Estimated by a model fitted to DFT

| crystal | theory | remark | result |
|---|---|---|---|
| film of orthorhombic YFeO3(110) on rhombohedral RhF3(01-12) | ML-predicted r2SCAN+rVV10 | - | interface separation energy 2.06 J/m² |
| P6/mmm HfB2(0001) on Pnma NiSi(001) | ML-predicted r2SCAN+rVV10 | - | interface separation energy 4.43 J/m² |
| K(110) bonded to β-YF3-structured YF3(111) | ML-predicted r2SCAN+rVV10 | this method failed a lab check: a work of adhesion's change between two substrates | work of interfacial separation per unit area 0.51 J/m² |
| film of tetragonal Ba2ZrO4(110) on monoclinic As2S3(010) | ML-predicted r2SCAN+rVV10 | - | interface separation energy 0.55 J/m² |
| film of tetragonal Ir3Si(001) on cubic LaZn(110) | ML-predicted r2SCAN+rVV10 | - | interface separation energy 4.16 J/m² |
| film of cubic Rb2Se(110) on tetragonal CdSnP2(110) | ML-predicted r2SCAN+rVV10 | - | interface separation energy 0.71 J/m² |
| Pnma NdRhO3(011) on I41/amd HfSiO4(110) | ML-predicted r2SCAN+rVV10 | - | interface separation energy 1.77 J/m² |
| film of rutile IrO2(100) on fcc Rh(110) | ML-predicted r2SCAN+rVV10 | - | interface separation energy 3.04 J/m² |
| Ca(001) bonded to rhombohedral oxyfluoride-structured YOF(0001) | ML-predicted r2SCAN+rVV10 | this method failed a lab check: a work of adhesion's change between two substrates | work of interfacial separation per unit area 0.63 J/m² |
| film of cubic TmMg(100) on rhombohedral BaTiF6(10-10) | ML-predicted r2SCAN+rVV10 | this method failed a lab check: work of separation | interface separation energy 2.1 J/m² |
| K(110) on LaPO4(010) (monazite structure) | ML-predicted r2SCAN+rVV10 | this method failed a lab check: a work of adhesion's change between two substrates | work of interfacial separation per unit area 0.49 J/m² |
| film of tetragonal YSi2(001) on tetragonal CdSnP2(100) | ML-predicted r2SCAN+rVV10 | this method failed a lab check: work of separation | interface separation energy 1.21 J/m² |
| Fe(110) bonded to anti-CdI2-structured Nb2C(01−12) | ML-predicted r2SCAN+rVV10 | this method has passed no lab check, and failed one on pairs that react | work of interfacial separation per unit area 3.74 J/m² |
| I4/mcm Hf2Ge(112) on Pnma SrCaSn(100) | ML-predicted r2SCAN+rVV10 | this method failed a lab check: work of separation | interface separation energy 1.91 J/m² |
| film of tetragonal WSi2(001) on ε-GaSe(0001) | ML-predicted r2SCAN+rVV10 | this method failed a lab check: work of separation | interface separation energy 0.43 J/m² |
| film of tetragonal FePt(101) on trigonal BaMg2Sb2(10-11) | ML-predicted r2SCAN+rVV10 | this method failed a lab check: work of separation | interface separation energy 1.51 J/m² |